Machine-learning estimates:

When a vacancy on the barium sublattice in Ba5 Cu2 Hg1 Se7 Si1 Sn1 in #42 is calculated with ML-hybrid DFT (HSE06) (remark: further charges may be stable), the (0/-) defect level above the top of the valence band is 0.17 eV.
When Pt6Ni17Si7 in I4mm is calculated with ML-DFT (r2SCAN), the bulk elastic modulus is 230 GPa.
We ran ML-DFT (r2SCAN) on largely disordered MgV on amorphous ZrO2 (remark: a learned potential made the glass) and found that its work of separation with slabs frozen at the interface geometry is 3.02 J/m2.
When Ru (0001) in contact with scheelite-structured LiYF₄ (101) is calculated with ML-r2SCAN+rVV10 with HSE06 band edges, the n-SBH is 4.27 eV.
When ZrNi₂Si₂ on InAlAs₂ (001) is calculated with ML-DFT (r2SCAN), the interfacial energy γ is 0.94 J/m2.
We ran ML-r2SCAN+U on Mg2 Mo1 Ni1 O6 in #225 and found that its predicted band-gap energy is 1.85 eV.
We ran ML-r2SCAN+rVV10 on the (102̄) C₁₄H₁₂N₂NiO₄ surface in #14 and found that its surface energy σ is 0.20 J/m2.
We ran ML-r2SCAN+rVV10 with HSE06 band edges on Ag(001) on YAlO3(001) (orthorhombic perovskite structure) and found that its n-SBH is 3.55 eV.
We ran ML-r2SCAN with hybrid band edges on a film of amorphous Al₀.₈Ga₀.₂O₀.₆N₀.₆ on GaN (remark: a learned potential made the glass; this method failed a lab check) and found that its conduction-edge offset (Al₀.₈Ga₀.₂O₀.₆N₀.₆ relative to GaN) is 1.28 eV.
We ran ML-DFT (r2SCAN) on LaPdAg4Al2 in R-3m and found that its bulk elastic modulus is 90 GPa.
When the CdSe (101̄0) [P6₃mc]/BaHCl (001) [P4/nmm] interface is calculated with ML-r2SCAN+rVV10 with HSE06 band edges, the valence-band edge of CdSe above that of BaHCl is 0.64 eV.
We ran ML-r2SCAN+rVV10 with HSE06 band edges on the Dy₂O₃ (110) [Ia3̄]/Ga₂AsP (112) [P4̄m2] [zincblende (110)] interface, lattice match 2 (remark: 4f levels left out) and found that its valence-band edge of Dy₂O₃ above that of Ga₂AsP is -3.08 eV.
We ran ML-DFT (r2SCAN) on ZnHg2Te3 in Imm2 (temperature: 300) and found that its isotopically pure average lattice thermal conductivity at 300 K (r2SCAN, BTE) is 0.95 W/m-K.
When the (112̄0) C32 Sc5 Ta29 Tc7 surface in #156 is calculated with ML-DFT (r2SCAN), the surface energy σ is 2.85 J/m2.
When the (120) surface of Mg4ZnTe5 in I-4 is calculated with ML-r2SCAN+rVV10, the IP is 5.94 eV.
We ran ML-r2SCAN, quasi-harmonic to first order on O6 Te1 Y2 in #76 and found that its mean linear thermal expansion coefficient at 300 K from r2SCAN is 5.8 ×10⁻⁶ K⁻¹.
We ran ML-r2SCAN+rVV10 on non-crystalline ZrSrLaOx (Zr:Sr:La = 41:31:28) (remark: a learned potential made the glass) and found that its per-atom formation energy is -3.57 eV/atom.
When carbon at the selenium position in Ag2 Ba1 S3 Se1 Sn1 in #1 is calculated with ML-DD-RSH-CAM (remark: further charges may be stable), the (0/-) defect level above the top of the valence band is 0.53 eV.
When non-crystalline Ga–As–Se–S (24 at.% Ga, 14 at.% As, 43 at.% Se and 19 at.% S) is calculated with ML-r2SCAN+rVV10 (remark: a learned potential made the glass), the Young's modulus (Y) is 25.6 GPa.
When a GaSb₀.₅As₀.₅/In₀.₆₂₅Ga₀.₃₇₅As₀.₅P₀.₅ heterostructure on a (110) InP substrate is calculated with ML-HSE06 with spin–orbit coupling (remark: this method failed a lab check), the conduction-band edge of In₀.₆₂₅Ga₀.₃₇₅As₀.₅P₀.₅ above that of GaAs₀.₅Sb₀.₅ is -0.33 eV.
When Mo5Si3 in Cmmm is calculated with ML-DFT (r2SCAN), the shear modulus is 134 GPa.
When the (011̄8) Gd1 Ge1 Mg7 Se8 Te7 Zn8 surface in #160 is calculated with ML-r2SCAN+rVV10, the surface energy σ is 0.55 J/m2.
When a dilute Si solute in Mg in P6/mmm is calculated with ML-DFT (r2SCAN), the heat of solution with respect to the pure elemental solute is 0.05 eV.
When a neutral vacancy on the yttrium sublattice in B2 W2 Y1 in #119 (yttrium chemical potential at its upper limit) is calculated with ML-DFT (r2SCAN), the E_form is 3.93 eV.
We ran ML-hybrid DFT (HSE06) on Ca1 Cd3 Cs4 F12 in #229 and found that its predicted band-gap energy is 6.06 eV.
When CoSb on 4H-SiC (0001) is calculated with ML-r2SCAN with HSE06 band edges (remark: this method failed a lab check), the n-SBH is 1.10 eV.
When Rh (111) in contact with Mo-ended cubic perovskite-structured SrMoO₃ (001) is calculated with ML-r2SCAN+rVV10 (remark: this method failed a lab check), the work of separation is 2.69 J/m2.
When Br6 Rb2 Ta1 in #225 is calculated with ML-r2SCAN+rVV10, the hole mass is 3.9 mₑ.
We ran ML-r2SCAN+rVV10 on non-crystalline Y-P-Bi-O-N (cation ratio Y:P:Bi = 74:15:11, N/(N+O) = 0.28) (remark: a learned potential made the glass) and found that its mass density is 5.33 g/cm³.
We ran ML-DFT (r2SCAN) on N1 Na5 O3 Si1 in #11 and found that its static k value is 7.4.
When Ar (100) [Fm3̄m] on a Fe₂O₃ (0001) [R3̄c] substrate is calculated with ML-r2SCAN+rVV10 (remark: this method failed a lab check), the work of separation is 0.18 J/m2.
When monolayer WSi2N4 on Ru(10-10) is calculated with ML-r2SCAN+rVV10, the unrelaxed interfacial cleavage energy is 0.61 J/m2.